# A fitted model's guesses for possibly hypothetical materials

We ran ML-r²SCAN+rVV10 on the face-centered cubic Pt(111)/orthorhombic FeP₂(001) interface (remark: this method failed a lab check) and found that its work of separation is 3.9 J/m^2. We ran ML-r²SCAN+rVV10 on the tetragonal XeIF₇(112)/orthorhombic YAlO₃(001) interface, lattice match 2 (remark: this method failed a lab check) and found that its work of separation is 1.8 J/m^2. When Pm-3m YB6(111) on Fm-3m ScN(100) is calculated with ML-r²SCAN+rVV10 (remark: this method failed a lab check), the work of separation is 1.3 J/m^2. When P6422 TaSi2(0001) on P63/mmc Ti2GaC(0001) is calculated with ML-r²SCAN+rVV10 (remark: this method failed a lab check), the work of separation is 5.0 J/m^2.